# Machine-learning estimates (not calculations)

Calculations on amorphous Sb oxynitride with 36% N with ML-r²SCAN (remark: a learned potential made the glass) yield an E_form of -1.11 eV/atom.

With ML-r²SCAN, we obtain for the (112) surface of Fe3Ta2Se7 (I4/mmm) a specific surface energy of 0.26 J/m2.

With ML-r2SCAN+rVV10, we obtain for Fm-3m Al(110) grown on R-3c LaCuO3(11-20), fit 2 (remark: this method failed a lab check) a work of separation per unit area of 4.91 J/m2.

Calculations on Sr2VO4Cl (Pbcm) with ML-r²SCAN yield an estimated electronic band gap of 4.14 eV.

With ML-r²SCAN, we obtain for the interface between Ni3Pt and a-SiO2 (remark: a learned potential made the glass) an unrelaxed W_sep of 0.75 J/m2.

Calculations on amorphous La65P35 oxynitride with 50% N with ML-r2SCAN+rVV10 (remark: a learned potential made the glass) yield a density ρ of 5.51 g/cc.

With ML-r²SCAN, we obtain for KPtGe2 (Cmcm) a bulk modulus B_0 of 47.3 GPa.

With ML-r²SCAN, we obtain for a neutral vacant tungsten site in LaW2As5 (Pm) (under tungsten-rich conditions) a formation energy E_f of 2.06 eV.